Machine-learning estimates, not calculations

Formula & Method & Remark & Work of separation W$_{sep}$ [J/m^2] \\
\hline
CoSi$_{2}$(110) on Ag$_{2}$BaGeS$_{4}$(110) & estimated r2SCAN+rVV10 & this method failed a lab check: work of separation & 1.38 \\
Sn(100) on GaSb(110) & estimated r2SCAN+rVV10 & this method failed a lab check: work of separation & 0.72 \\
InTe(100) on Zr(0001) & estimated r2SCAN+rVV10 & - & 2.38 \\
AlF$_{3}$(10$\bar{1}$4) on TiNiSn(110) & estimated r2SCAN+rVV10 & - & 0.97 \\
ScSe(100) on MoO$_{3}$(100) & estimated r2SCAN+rVV10 & this method failed a lab check: work of separation & 2.13 \\
Pm-3m Cu3Au(111) on Pm-3m YZn(111) & estimated r2SCAN+rVV10 & - & 3.25 \\
Fm-3m Cu(100) on Pm-3m ZrRh3(110) & estimated r2SCAN+rVV10 & - & 3.46 \\
Fe(110) on Li(110) & estimated r2SCAN+rVV10 & - & 2.14 \\
Nb$_{3}$Sn(111) on Pt$_{2}$B(0001) & estimated r2SCAN+rVV10 & - & 4.11 \\
Co$_{2}$Si(001) on SrMg$_{2}$N$_{2}$(0001) & estimated r2SCAN+rVV10 & this method failed a lab check: work of separation & 1.6 \\
Ce(001) on SiO$_{2}$(001) (α-cristobalite structure) & estimated r2SCAN+rVV10 & this method failed a lab check: a work of adhesion's change between two substrates & 2.88 \\
P-4m2 InGaAs2(001) [zincblende (100)] on Fm-3m Mg2Sn(111) & estimated r2SCAN+rVV10 & - & 1.02 \\
MoC(10$\bar{1}$1) on BaZnF$_{4}$(110) & estimated r2SCAN+rVV10 & this method failed a lab check: work of separation & 1.64 \\
P213 PdGa(110) on Pn-3m SiC2N4(110) & estimated r2SCAN+rVV10 & this method failed a lab check: work of separation & 0.45 \\
TaB(001) on AgScSe$_{2}$(10$\bar{1}$2) & estimated r2SCAN+rVV10 & this method failed a lab check: work of separation & 2.07 \\
cubic La(111) on cubic NbN(100) & estimated r2SCAN+rVV10 & - & 2.45 \\
Pb(001) on MoN(0001) (δ-MoN structure) & estimated r2SCAN+rVV10 & this method has passed no lab check, and failed one on pairs that react & 1.4 \\
YPd$_{3}$(110) on Cu(110) & estimated r2SCAN+rVV10 & - & 3.21 \\
Hf$_{3}$Te$_{2}$(001) on Co$_{2}$Si(001) & estimated r2SCAN+rVV10 & - & 1.08 \\
Mo$_{3}$Si(100) on WC(11$\bar{2}$0) & estimated r2SCAN+rVV10 & - & 5.55 \\
YGe(010) on Sb$_{2}$S$_{3}$(100) & estimated r2SCAN+rVV10 & this method failed a lab check: work of separation & 1.4 \\
SiO$_{2}$(100) [P4$_{1}$2$_{1}$2] on MnF$_{2}$(110) & estimated r2SCAN+rVV10 & - & 1.94 \\
SnO(001) on NaTmS$_{2}$(10$\bar{1}$4) & estimated r2SCAN+rVV10 & - & 0.47 \\
Sb(0001) on Zr$_{5}$Al$_{3}$C(0001) & estimated r2SCAN+rVV10 & - & 1.95 \\
TeO$_{3}$(0001) on BAs(110) & estimated r2SCAN+rVV10 & - & 3.26 \\
ErAs(100) on CsH(100) & estimated r2SCAN+rVV10 & this method failed a lab check: work of separation & 0.38 \\
Pm-3m KMgF3(100) on Fm-3m PbSe(100) & estimated r2SCAN+rVV10 & - & 0.36 \\
Fm-3m TaN(100) on I-42d CuBS2(103) & estimated r2SCAN+rVV10 & this method failed a lab check: work of separation & 1.06 \\
P63/mmc Ta3AlC2(0001) on Fm-3m PtSn2(110) & estimated r2SCAN+rVV10 & - & 3.1 \\
GdVO$_{4}$(110) on Bi$_{2}$O$_{3}$(010) & estimated r2SCAN+rVV10 & - & 0.63 \\
Sc(0001) on CoSi(110) (FeSi structure) & estimated r2SCAN+rVV10 & this method has passed no lab check, and failed one on pairs that react & 3.63 \\
Cu$_{2}$WS$_{4}$(001) on CaO(100) & estimated r2SCAN+rVV10 & - & 0.33 \\